Surrogate-model predictions

With estimated hybrid DFT (HSE06), we obtain for the (I(O)–As(Si)) defect complex in α-quartz SiO₂ (P3₂21, trigonal) (remark: shallow levels aren't counted) a transition level above valence band (+1/0) of 3.01 eV. Calculations on the (Crᵢ–Clᵢ) defect complex in theta-Al₂O₃ with estimated hybrid DFT (HSE06) (remark: shallow levels aren't counted) yield a transition level above valence band (+2/+1) of 2.39 eV.